Rough figures, taken from calculations and perturbed at random

bixbyite In2O3, W-on-In substitution with substitutional N on the O site as its nearest neighbour
functional: approximate HSE06
E(+4/+2) − E_VBM: 0.69 eV

Hf0.5Zr0.5O2 in hafnia's polar orthorhombic form, with Hf and Zr in alternate (001) planes, substitutional La on the Hf site directly beside Al on the Hf sublattice
functional: approximate HSE06
remark: the host may rearrange around Al_Hf–La_Hf(0)
thermodynamic 0/-2 level above the valence band: 1.74 eV

rutile SnO2 in P42/mnm, substitutional N on the O site adjacent to N occupying one O site
functional: approximate HSE06
transition level above valence band (-1/-2): 2.93 eV

4H-SiC in P63mc, complex of the Ge-on-Si substitution and F on the C sublattice at nearest-neighbour separation
functional: approximate HSE06
transition level above valence band (+3/+1): 0.87 eV

Si-I, substitutional Ge on the Si sublattice next to a Cl interstitial
functional: approximate HSE06
remark: at or just beyond a band edge in HSE06
thermodynamic charge transition level (0/-1) from the valence band: 1.09 eV

cubic diamond (C), Ge on C's site next to interstitial H
functional: approximate HSE06
remark: Ge_C–H_i(0) is lower with its parts further apart
energy of the 0/-1 transition above the valence band top: 4.21 eV

rhombohedral LaAlO3, single O vacancy with a vacancy on the La sublattice as its nearest neighbour
functional: approximate HSE06
location of ε(+1/0) above the valence band edge: 0.77 eV

ZnTe in F-43m, Cl on Te's site next to N on Te's site
functional: approximate HSE06
remark: the host may rearrange around Cl_Te–N_Te(-2)
0/-2 level, VBM-referenced: 1.66 eV

α-quartz SiO2, nearest-neighbour configuration of a vacant O site and P on the Si sublattice
functional: approximate HSE06
remark: P_Si–v_O(+3) may not be converged; the host may rearrange around P_Si–v_O(+2)
transition level above valence band (+3/+2): 1.61 eV

ferroelectric orthorhombic HfO2, nitrogen substituting for oxygen beside lanthanum in place of one hafnium atom
functional: approximate HSE06
transition level above valence band (0/-2): 2.17 eV

2H-WSe2 in P63/mmc, Cl on Se's site next to interstitial H
functional: approximate HSE06
transition level for 0/-1 relative to the VBM: 1.27 eV

α-Al2O3, zinc substituting for aluminum beside a Hf_Al substitution
functional: approximate HSE06
position of the +1/0 level above the VBM: -0.08 eV

wurtzite GaN in P63mc, first-neighbour pair formed by the F_N substitutional defect and Mn at a site normally held by Ga
functional: approximate HSE06
+1/-1 thermodynamic level (from VBM): 2.5 eV

monoclinic ZrO2, silicon atom occupying a zirconium site beside hafnium in place of one zirconium atom
functional: approximate HSE06
0/-1 level, VBM-referenced: 4.15 eV

wurtzite BeO, B_Be-Li_Be pair
functional: approximate HSE06
remark: some electrons of B_Be–Li_Be(-4) may be the host's own; B_Be–Li_Be(-4) may not be converged; B_Be–Li_Be(-6) can rearrange into a lower defect; some electrons of B_Be–Li_Be(-6) may be the host's own; B_Be–Li_Be(-6) may not be converged
location of ε(-4/-6) above the valence band edge: 9.46 eV

bulk 2H-MoS2, V_Mo vacancy paired with a vacant Mo site
functional: approximate HSE06
remark: v_Mo–v_Mo(-1) can rearrange into a lower defect; v_Mo–v_Mo can rearrange into a lower defect; the host may rearrange around v_Mo–v_Mo(-1)
transition level above valence band (0/-1): 0.29 eV

wurtzite AlN in P63mc, 1NN complex of the Sc_Al substitutional defect with a vacancy on the Al sublattice
functional: approximate HSE06
remark: Sc_Al–v_Al can rearrange into a lower defect
-2/-3 charge-state transition energy above the VBM: 3.02 eV

cubic GaAs, Si on the As sublattice with Mg substituting for Ga as its nearest neighbour
functional: approximate HSE06
(-1/-2) level measured from the valence band maximum: 1.3 eV

h-BN in P63/mmc, C on B's site next to Mg on B's site
functional: approximate HSE06
+1/0 level relative to the VBM: 0.9 eV

β-Si3N4 in P63/m, Al_Si-V_N complex
functional: approximate HSE06
thermodynamic charge transition level (+2/0) from the valence band: 1.28 eV